To the reader: each result here is what a machine-learned model estimates the named functional would give, not a calculation or measurement. Some random noise has been added.

The ML-predicted HSE06 number for the pairing energy for neutral defects (positive = bound) of the Cl_F-Mn_i complex in fluorite calcium fluoride is -0.09 eV.
According to ML-predicted r2SCAN, the solute segregation energy (energy with the dopant at its preferred interface site less that with it in the semiconductor) for Mg substituting for Ge where Nb$_5$Si$_3$ meets Ge(100) (remark: an idealized interface) equals -1.95 eV.
Based on ML-predicted HSE06, the pair binding energy for neutral pair from neutral constituents (energy cost of separating the pair) for an interstitial Cu atom next to an interstitial Li atom in Ge is estimated at about 0.9 eV.
Density functional theory with ML-predicted HSE06 puts the association energy (isolated defects minus complex) for neutral pair from neutral constituents for the arsenic-selenium pair (AsO–SeO) in quartz-type germanium(IV) oxide at 0.3 eV.
This section concerns Au on Hf's site next to vanadium on Hf's site in HfO2 (Pca21), whose binding energy (neutral defects, positive means attraction) in ML-predicted HSE06 is about 4.51 eV.
Using ML-predicted r2SCAN, we find that the interface segregation energy (referenced to the dopant inside the semiconductor, negative if the best interface site attracts it) for one Sb atom in place of a host Si atom at the boundary between Si(110) and a film of CoSi$_2$ (remark: an idealized interface) is about -0.5 eV.
Within the ML-predicted r2SCAN approximation, the segregation energy (negative when the best interface site is more stable than a site inside the semiconductor) for the C$_{49}$-TiSi$_2$ (C49)/Ge(111) heterointerface hosting a substitutional Si atom (remark: an idealized interface) takes the value 0.1 eV.
The value we adopt for the ML-predicted r2SCAN interfacial dopant segregation energy of an interstitial Zn atom at the boundary between Si(100) and a film of NiGe (remark: an idealized interface) is about -2.19 eV.
Based on ML-predicted r2SCAN, the interfacial segregation energy (energy at the preferred interface site, taking the semiconductor interior as zero) for an interface between Pt and Si(111) containing one Zn atom in place of a host Si atom (remark: an idealized interface) is estimated at -1.69 eV.
The ML-predicted r²SCAN+rVV10 data give the relaxed work of separation (impurity left on the energetically preferred surface) for LaScO$_3$(100) covered first with a sheet density of 6.6e14 S atoms per cm² and then with Zn(0001) (remark: this method failed a lab check: a work of adhesion's change between two substrates) as 1.1 J m⁻².
Result for Cu(111) deposited over H impurities at 1.1e15 cm⁻² on MoSi-terminated Mo$_3$Si(001) (remark: not checked against measurements), ML-predicted r2SCAN level, impurity-modified work of separation: about 1.7 J m⁻².
At the ML-predicted HSE06 level, the total association energy (energy released when the vacancy and all dopants come together, all species neutral) for a vacancy with three P and one N on neighbouring lattice sites in α-germanium is 6.3 eV.
